Properties predicted by machine learning for possibly hypothetical materials.

BS₂SeY (space group Pnma, orthorhombic)
functional: ML-r²SCAN+rVV10
shear modulus: 21.0 GPa

Bi₂LiMo₆Y₇ (space group P4/mmm, tetragonal)
functional: ML-r2SCAN meta-GGA
shear modulus: 37.3 GPa